Within ML-r2SCAN+rVV10, orthorhombic AgBiRb2 in Cmcm is found to have a m_h of 2.79 m_0.

triclinic AuCu2RbSe4Zr in P-1 was studied in ML-r2SCAN+rVV10, where its m_h equals 0.86 m_0.

orthorhombic ordered KTe0.5S1.5 in Ama2 was studied in ML-r2SCAN+rVV10, where its m_h equals 1.89 m_0.

SrRuV2O8 in P-3 was studied in ML-r²SCAN, where its m_h equals 8.7 m_0.

orthorhombic Al2MgO6Ti in Cmm2 was studied in ML-r²SCAN, where its m_h equals 2.44 m_0.

Within ML-r2SCAN+rVV10, CsSrAsSe2S2 in P213 is found to have a m_h of 5.2 m_0.

Within ML-r2SCAN+rVV10, orthorhombic BaS3SrZn in Pnma is found to have a m_h of 1.22 m_0.

LaInSe3 in C2/m was studied in ML-r2SCAN+rVV10, where its m_h equals 0.81 m_0.

orthorhombic CdMg2S2Se in Cmc2_1 was studied in ML-r²SCAN, where its m_h equals 1.68 m_0.

monoclinic C14H8CdN4O4 in P2_1/c was studied in ML-r2SCAN+rVV10, where its m_h equals 6.6 m_0.

hexagonal potassium disulfide in P-62m was studied in ML-r2SCAN+rVV10, where its m_h equals 2.40 m_0.

Within ML-r2SCAN+rVV10, C17H15N3S2 in P-1 is found to have a m_h of 8.2 m_0.

Within ML-r2SCAN+rVV10, orthorhombic HfMnRb2S4 in Fddd is found to have a m_h of 6.5 m_0.

ZnGa2TiO6 in Imm2 was studied in ML-r²SCAN, where its m_h equals 2.62 m_0.

Within ML-r²SCAN, Al6MgO4(SbO4)4 in P-1 is found to have a m_h of 4.3 m_0.

CsKMgF4 in P-6 was studied in ML-r2SCAN+rVV10, where its m_h equals 8.5 m_0.